Surrogate-model predictions

With ML-HSE06, we obtain for Sn on Zn's site next to interstitial Ni in wurtzite ZnO a charge-conserving binding energy for Sn_Zn(+1) + Ni_i(0) + e⁻ → Sn_Zn–Ni_i(0) of 0.54 eV. With ML-estimated HSE06, we obtain for a nearest-neighbor pair of lithium substituting for strontium and calcium in place of one titanium atom in tetragonal SrTiO3 a binding energy in the neutral charge state of 0.92 eV. Calculations on the Al_Zr-O_i pair in monoclinic ZrO2 with ML-HSE06 yield a binding energy, neutral complex from neutral partners of 1.16 eV. With ML-HSE06, we obtain for substitutional W on the Ga sublattice next to the Ga vacancy in zinc-blende GaAs an energy lowering upon pairing, W_Ga(+1) + v_Ga(-3) → W_Ga–v_Ga(-2) of 1.08 eV. With ML-estimated HSE06, we obtain for the Ga interstitial with a single Hf atom replacing Ga as its nearest neighbour in wurtzite GaN an equilibrium binding energy at the conduction band's bottom of 0.65 eV. Calculations on a complex of Li substituting for Si and Li at a Si site in α-quartz SiO2 [P3221] with ML-estimated HSE06 yield a binding energy with the Fermi level at mid-gap of 1.81 eV. Calculations on the nearest-neighbour configuration of Mn occupying one Al site and a single Li atom replacing Al in wurtzite AlN with ML-predicted HSE06 yield an energy gain upon Li_Al(-2) + Mn_Al(-1) → Li_Al–Mn_Al(-3) of -1.06 eV. Calculations on an O atom at an interstitial site beside interstitial Ni in cubic BN with ML-estimated HSE06 yield an association energy for Ni_i(0) + O_i(-2) → Ni_i–O_i(-2) of 1.17 eV. With estimated HSE06, we obtain for C on O's site next to N on O's site in beta-Ga2O3 a reaction energy gain for C_O(+2) + N_O(-1) → C_O–N_O(+1) of 2.65 eV. With ML-estimated HSE06, we obtain for the Zn_Si substitutional defect with one Se atom in place of a host Si atom as its nearest neighbour in 3C-SiC a binding energy, neutral complex from neutral partners of 4.34 eV. Calculations on strontium substituting for zirconium beside sodium on the zirconium site in Hf0.5Zr0.5O2 in hafnia's polar orthorhombic form, with Hf and Zr in alternate (001) planes with ML-HSE06 yield a binding energy (positive if they attract) (Fermi level at mid-gap) of -0.77 eV. Calculations on the 1NN complex of the W_Si substitutional defect with the Sb_Si substitutional defect in HfSiO4 [I41/amd] with ML-predicted HSE06 yield a binding energy associated with Sb_Si(+1) + W_Si(0) → Sb_Si–W_Si(+1) of 0.15 eV. With ML-HSE06, we obtain for a F_i interstitial beside S at a C site in cubic diamond (C) a binding energy for S_C(0) + F_i(-1) → S_C–F_i(-1) of 1.03 eV. Calculations on N occupying one O site next to B on the Ti sublattice in rutile TiO2 [P42/mnm] with surrogate HSE06 yield a binding energy (positive if they attract) (between neutral defects) of 1.68 eV. With ML-predicted HSE06, we obtain for the Ni_Si-C_i pair in Si-I a binding energy with pair and constituents neutral of 1.65 eV. With ML-estimated HSE06, we obtain for the 1NN complex of the O monovacancy with the C_i defect in rutile SnO2 a pair binding energy at total charge +1 of 1.76 eV. With estimated HSE06, we obtain for a B_Mg substitution next to hafnium replacing a magnesium atom in MgO [Fm-3m] a binding energy (Fermi level at the valence band's top) of 0.01 eV. Calculations on the La_Y-S_O complex in cubic Y2O3 [Ia-3] with ML-HSE06 yield an energy released by the reaction La_Y(0) + S_O(-1) → La_Y–S_O(-1) of 0.27 eV. Calculations on Li occupying one In site next to Ca on the In sublattice in bixbyite In2O3 with ML-estimated HSE06 yield a binding energy (positive if they attract) (Ca_In(-1) + Li_In(-1) → Ca_In–Li_In(-2)) of 0.06 eV. Calculations on the Ba_In-Cr_i complex in zinc-blende InP with ML-HSE06 yield a binding energy (positive if they attract) (Fermi level at mid-gap) of 0.72 eV. With ML-estimated HSE06, we obtain for a nearest-neighbor pair of zinc at a germanium site and aluminum at a germanium site in rutile GeO2 [P42/mnm] a neutral complex dissociation energy of 0.74 eV. With estimated HSE06, we obtain for Ag on Hf's site next to a vacancy of O in monoclinic HfO2 [P21/c] a binding energy (positive if they attract) (Ag_Hf(-3) + v_O(0) → Ag_Hf–v_O(-3)) of 1.36 eV. With surrogate HSE06, we obtain for titanium substituting for cadmium beside bromine on the tellurium site in sphalerite-type CdTe a Fermi-level-dependent binding energy at mid-gap of 0.18 eV. With ML-HSE06, we obtain for Sb replacing a Ga atom paired with Sr substituting for In in In0.5Ga0.5As, with In and Ga in alternate (001) planes (the real alloy is mostly random) a binding energy of the neutral pair of 1.06 eV.